These calculated values have been blurred a little, so none is exact

Calculations on the (Hf_Al–Y_Al) defect complex in α-Al2O3 in R-3c, rhombohedral with approximate HSE06 (remark: some electrons of Hf_Al–Y_Al(-2) may be the host's own; some electrons of Hf_Al(-2) may be the host's own) yield a pairing energy ((Hf_Al–Y_Al)[2-] formed from Hf_Al[2-] + Y_Al[0], energy released on pairing) of 1.2 eV.